Machine-learning estimates, not calculations

Within estimated r2SCAN+rVV10, fcc Cu(100)/tetragonal TaAs(103) is found to have a work of separation (WoS) of 2.4 J/m^2.
cubic Li2AgSb(110)/rhombohedral AgScO2(01-12) was studied in estimated r2SCAN+rVV10, where its work of separation (WoS) equals 1.3 J/m^2.
monoclinic HfTe3(001)/tetragonal CuInSe2(110) was studied in estimated r2SCAN+rVV10 (remark: this method failed a lab check: work of separation), where its work of separation (WoS) equals 0.4 J/m^2.
3C-Ag(100)/anti-ThCr2Si2-type La2BiO2(101) was studied in estimated r2SCAN+rVV10, where its work of separation (WoS) equals 1.2 J/m^2.